# Predictions of a model fitted to DFT for known or invented materials

crystal, space group, case, method, remark, result
amorphous TaLaMgOx (Ta:La:Mg = 64:26:10), -, -, ML-r²SCAN+rVV10, a learned potential made the glass, gravimetric density 7.3 g/cm3
Ba2BSbO6, C2/m, -, ML-r²SCAN, -, hole mass 3 m_e
Ge2SiAs3, C2/m, -, ML-r²SCAN+rVV10, without LO-TO splitting, highest phonon wavenumber at q = 0 (without LO–TO splitting) 448 1/cm
RaIn6Se10 (radium indium selenide), P21/c, "Se antisite on the In site, under the most favorable growth conditions for the defect", ML-r²SCAN+rVV10 with HSE06 band edges, further charges may be stable, E_form (EF at midgap) 1.1 eV
KAg3Zn2Cl8 (potassium silver zinc chloride), P21/m, -, ML-r²SCAN, -, bulk elastic modulus 21 GPa
"amorphous Y-Hf-O-N (cation ratio Y:Hf = 86:14, N/(N+O) = 0.07)", -, -, ML-r²SCAN, a learned potential made the glass, static dielectric constant 19
MgI2TcAs4, I-42m, vanadium-on-Mg substitution, ML-r²SCAN with HSE06 band edges, further charges may be stable, donor level (1+/0) above Ev 0.6 eV
a-SiO2/Hf3Be interface, -, -, ML-r²SCAN, a learned potential made the glass; this method failed a lab check, effective work function 3.7 eV
Ba3Pd2S, P63/mmc, Pd vacancy, ML-r²SCAN+rVV10 with HSE06 band edges, further charges may be stable, acceptor ionization energy (0/1-) 0.9 eV
"amorphous Sr-P-O-N (cation ratio Sr:P = 76:24, N/(N+O) = 0.33)", -, -, ML-r²SCAN+rVV10, a learned potential made the glass, formation energy relative to the pure elements -2.4 eV/atom
Sn(100) on IrO2(110) (rutile structure), -, -, ML-r²SCAN+rVV10, this method failed a lab check, ideal work of separation (W_sep) 2.3 J/m2
amorphous Ta58Zr33Y9 oxide, -, -, ML-r²SCAN+rVV10, a learned potential made the glass, gravimetric density 7.0 g/cm3